Estimates for ideal, clean interfaces

## Tm(0001) [P63/mmc] covered by CoPt(100) [P4/mmm]
ML-predicted r2SCAN+rVV10 results
work of separation (WoS): 4.98 J/m²